Output of a DFT surrogate for real and hypothetical materials.

With ML-r2SCAN+rVV10, we obtain for an Ag (111)/MnTiO3 (10-14) junction (remark: this method failed a lab check) an ideal work of separation of 0.85 J m⁻².

With ML-r2SCAN+rVV10, we obtain for a MnGa (001)/SiO2 (110) (I-42d) junction (remark: this method failed a lab check) an ideal work of separation of 1.99 J m⁻².

Calculations on Cmcm BaPdS2(110) on P213 FeSi(110) with ML-r2SCAN+rVV10 (remark: this method failed a lab check) yield an ideal work of separation of 1.38 J m⁻².

Calculations on P21/c Ba3As14(010) on C2/m Hf2Te(100) with ML-r2SCAN+rVV10 (remark: this method failed a lab check) yield an ideal work of separation of 1.40 J m⁻².

Calculations on a TiSi2 (010) (Cmcm)/RbErS2 (0001) junction with ML-r2SCAN+rVV10 (remark: this method failed a lab check) yield an ideal work of separation of 0.33 J m⁻².

Calculations on an In (110)/PtS (110) junction with ML-r2SCAN+rVV10 (remark: this method failed a lab check) yield an ideal work of separation of 1.64 J m⁻².

Calculations on a cubic CdS (100)/Cu3TaSe4 (100) junction with ML-r2SCAN+rVV10 (remark: this method failed a lab check) yield an ideal work of separation of 0.92 J m⁻².

Calculations on an YSe (100)/TaIr3 (111) junction with ML-r2SCAN+rVV10 (remark: this method failed a lab check) yield an ideal work of separation of 2.77 J m⁻².

Calculations on a Mo (100)/AlAs (110) junction with ML-r2SCAN+rVV10 (remark: this method failed a lab check) yield an ideal work of separation of 2.92 J m⁻².

Calculations on a CaF2 (110)/BiOBr (001) junction with ML-r2SCAN+rVV10 (remark: this method failed a lab check) yield an ideal work of separation of 0.23 J m⁻².

Calculations on R-3m RbSmO2(10-14) on I4/mcm CsN3(110) with ML-r2SCAN+rVV10 (remark: this method failed a lab check) yield an ideal work of separation of 0.31 J m⁻².

Calculations on Fm-3m LiBr(100) on Cm AlGa3N4(010) [wurtzite (11-20)] with ML-r2SCAN+rVV10 (remark: this method failed a lab check) yield an ideal work of separation of 1.09 J m⁻².